Machine-learning estimates, not calculations

crystal & method & remark & W$_{sep}$ [J m⁻²] \\
\hline
TaAs(001) with a Mo$_{3}$Si(100) overlayer & surrogate r2SCAN+rVV10 & - & 5.55 \\
Cu$_{2}$GeSe$_{3}$(010) with a ThTe(110) overlayer & surrogate r2SCAN+rVV10 & this method failed a lab check: work of separation & 1.86 \\
PbBi$_{2}$S$_{4}$(001) with a ZnSnAs$_{2}$(110) overlayer & surrogate r2SCAN+rVV10 & - & 0.8 \\
P-3m1 Sc2C(0001) on Fd-3m MgAl2O4(100) & surrogate r2SCAN+rVV10 & this method failed a lab check: work of separation & 2.91 \\
Ge(111) with a BaAgP(0001) overlayer & surrogate r2SCAN+rVV10 & - & 0.78 \\
P63/mmc NbSe2(0001) on P63/mmc NiSb(10-10) & surrogate r2SCAN+rVV10 & - & 0.53 \\
InSiTe$_{3}$(0001) with a CaSO$_{4}$(100) overlayer & surrogate r2SCAN+rVV10 & - & 0.24 \\
trigonal SiO$_{2}$(01-11) with a fcc Co(110) overlayer & surrogate r2SCAN+rVV10 & this method failed a lab check: work of separation & 1.77 \\
PtSb(10-10) with an YPt$_{2}$(100) overlayer & surrogate r2SCAN+rVV10 & - & 2.47 \\
WS$_{2}$(0001) with a CaHBr(001) overlayer & surrogate r2SCAN+rVV10 & - & 0.23 \\
Ac(111) with a RuB$_{2}$(001) overlayer & surrogate r2SCAN+rVV10 & - & 3.15 \\
cubic GaN(111)A with a CoSn$_{2}$(100) overlayer & surrogate r2SCAN+rVV10 & this method failed a lab check: work of separation & 2.34 \\
AlB2-type YSi$_{2}$(11-20) with a TaSi$_{2}$(10-11) overlayer & surrogate r2SCAN+rVV10 & - & 2.17 \\
Cmcm TiSi2(010) on R-3c InF3(10-14) & surrogate r2SCAN+rVV10 & this method failed a lab check: work of separation & 2.1 \\
Cu$_{2}$O(111) with a Pt(111) overlayer & surrogate r2SCAN+rVV10 & this method failed a lab check: a work of adhesion's change between two substrates & 2.32 \\
MgPdF$_{6}$(01-12) with a ScTaO$_{4}$(010) overlayer & surrogate r2SCAN+rVV10 & - & 1.04 \\